Ac2H2TeS (P-3m1, trigonal) by ML-r2SCAN with spin–orbit coupling -> energy separation of the spin-split valence bands 0.0 meV
RbSrAsS4 (P2/c) by ML-r2SCAN with spin–orbit coupling -> energy separation of the spin-split valence bands 0.0 meV